Estimated by a model fitted to DFT

Within ML-predicted hybrid DFT (HSE06), Cd on Al's site next to P on Al's site in alpha-Al2O3 in R-3c is found to have a pairing energy for Cd$_{\mathrm{Al}}^{-}$ + P$_{\mathrm{Al}}^{4-}$ -> (Cd$_{\mathrm{Al}}$-P$_{\mathrm{Al}}$)$^{5-}$ (positive = bound) of -0.86 eV.
Within ML-predicted hybrid DFT (HSE06), a complex of a vacant S site and Ag on the Mo site in molybdenite (molybdenum(IV) sulfide) in #194 is found to have a pairing energy for Fermi energy at the valence band edge (positive = bound) of 1.55 eV.
A complex of a vacant O site and B on the Hf site in m-hafnium dioxide was studied in ML-predicted hybrid DFT (HSE06) (remark: shallow levels aren't counted), where its (0/−) defect level below the bottom of the conduction band equals 1.3 eV.
Within estimated hybrid DFT (HSE06), a complex of Y on the Ga site and Si on the Ga site in β-gallia is found to have a pairing energy for neutral defects (positive = bound) of 0.1 eV.
Within surrogate hybrid DFT (HSE06), Mg on In's site next to Na on In's site in zinc-blende InP in F-43m is found to have a pairing energy for Mg$_{\mathrm{In}}^{-}$ + Na$_{\mathrm{In}}^{0}$ + h⁺ -> (Mg$_{\mathrm{In}}$-Na$_{\mathrm{In}}$)$^{0}$ (positive = bound) of 0.36 eV.
Within surrogate DFT (r2SCAN), migration of the As interstitial in rutile tin(IV) oxide (q = +1) is found to have a migration barrier of 0.79 eV.
Within ML-predicted DFT (r2SCAN), migration of the Sn$_{\mathrm{Ag}}$–Va$_{\mathrm{Ag}}$ pair in metallic silver is found to have a migration barrier of 0.61 eV.
Within ML-predicted hybrid DFT (HSE06), migration of the Ar interstitial in tetragonal zirconium oxide (q = 0) is found to have a migration barrier of 1.4 eV.